# Output of a DFT surrogate for real and hypothetical materials

According to ML-r²SCAN, As₆Be₂C₂Ca₃O₂₀Ti [No. 165] has an effective mass of electrons of 14 m_0.
According to ML-r²SCAN, F₈K₂TlY [No. 10] has an effective mass of electrons of 1.1 m_0.
At the ML-r2SCAN+rVV10 level, As₈Ga₄Ge₃Si₂Sn₄ [No. 81] shows an effective mass of electrons of 0.09 m_0.
At the ML-r2SCAN+rVV10 level, BaGa₂Te₄ [No. 66] shows an effective mass of electrons of 0.26 m_0.
According to ML-r2SCAN+U, MgMn₆O₁₈Ta₄ [No. 143] has an effective mass of electrons of 9 m_0.
According to ML-r2SCAN+rVV10, NaLiHfI6 [P-31c] has an effective mass of electrons of 2.3 m_0.
According to ML-r²SCAN, FHfO₄V [No. 12] has an effective mass of electrons of 1.7 m_0.
At the ML-r2SCAN+rVV10 level, CdFrGdTe₃ [No. 63] shows an effective mass of electrons of 2.0 m_0.
According to ML-r²SCAN, Ag₂CoF₅ [No. 43] has an effective mass of electrons of 24 m_0.
According to ML-r2SCAN+rVV10, C₁₃H₁₁Cl₂NO [No. 2] has an effective mass of electrons of 6 m_0.
According to ML-r2SCAN+rVV10, MoS₃Se₅Sn₂ [No. 9] has an effective mass of electrons of 0.7 m_0.
At the ML-r²SCAN level, BrCd₃ClO₆Ti₂ [No. 4] shows an effective mass of electrons of 0.7 m_0.
According to ML-r2SCAN+rVV10, C₃₂H₃₂N₂O₃ [No. 5] has an effective mass of electrons of 9 m_0.
According to ML-r²SCAN, B₃Ba₃BrO₉Pb₂ [No. 20] has an effective mass of electrons of 1.3 m_0.
According to ML-r2SCAN+rVV10, C13H8Br3AgAl2O [Pc] has an effective mass of electrons of 4 m_0.
At the ML-r2SCAN+rVV10 level, C₁₂H₁₁ClN₄O [No. 2] shows an effective mass of electrons of 7 m_0.
At the ML-r²SCAN level, AsCs₂GeKRbSi₂ [No. 218] shows an effective mass of electrons of 1.4 m_0.
At the ML-r²SCAN level, B₃Cd₂K₃S₈ [No. 155] shows an effective mass of electrons of 1.0 m_0.
According to ML-r2SCAN+rVV10, C7H8BNO2 [P212121] has an effective mass of electrons of 5 m_0.
At the ML-r2SCAN+U level, CoCrMgO₄ [No. 91] shows an effective mass of electrons of 5 m_0.
According to ML-r2SCAN+rVV10, K9Ta2NbTe12 [I-43m] has an effective mass of electrons of 1.4 m_0.
At the ML-r²SCAN level, ZnRh2Se4 [P-1] shows an effective mass of electrons of 0.5 m_0.
According to ML-r2SCAN+rVV10, Ge₄H₆S₄ [No. 14] has an effective mass of electrons of 0.9 m_0.
At the ML-r²SCAN level, Lu₃O₁₀ScZr₂ [No. 7] shows an effective mass of electrons of 2.3 m_0.